Properties predicted by machine learning for real and hypothetical materials (not first-principles results):

formula & symmetry & theory & result \\
\hline
Ta4Ni2TeAuN6 & P-1, No. 2 & ML-r2SCAN & resistivity–mean free path product along the best axis 26 ×10⁻¹⁶ Ω m² \\
TaCa & P4/nmm, No. 129 & ML-r2SCAN & cohesion energy calculated with SO coupling 4.6 eV per atom \\
SrAgScS3 & P21/m & ML-r2SCAN & below-gap reflectance 0.19 \\
Sc5Ni4Zn & P4/mmm, No. 123 & ML-r2SCAN & real permittivity ε′ at 633 nm 0 \\